Values estimated by a neural network (not simulated directly)

ML-r²SCAN+rVV10 with HSE06 band edges predicts that monolayer HfSe2 on TaS2 (remark: this method failed a lab check) has an n-type SBH of 1.1 eV.
ML-r²SCAN+rVV10 with HSE06 band edges gives Ti(0001)/1L h-BN (remark: this method failed a lab check) an n-type SBH of 1.9 eV.
ML-r²SCAN+rVV10 with HSE06 band edges gives Al(110)/1L BiOCl (remark: this method failed a lab check) an n-type SBH of -0.4 eV.
ML-r²SCAN+rVV10 with HSE06 band edges predicts that monolayer PdS2 on Pt(110) (remark: this method failed a lab check) has an n-type SBH of 0.8 eV.